Estimates, from a fitted model

For each compound: ML-estimated highest phonon frequency [meV]; ML-estimated volume per atom [Å³ per atom]; ML-estimated formation enthalpy [eV/atom]
V0.63Mo0.37Br1.03: 37 21.9 -0.82
C2 Cs2 O6 Sr1 [R-3m, No. 166]: 170 17.41 -2.23
K1 Mn1 O2: 78 13.19 -2.01
Bi9 F1 O18 V2: 100 15.27 -1.58
Tl1.6Ba2Mn1.4O6: 79 15.72 -2.10
Cu2Ir0.2Rh0.8: 32 12.49 0.02
B4O0.1C0.9: 190 7.53 -0.20
Ca3 F38 Ge1 Sb6: 91 14.71 -2.74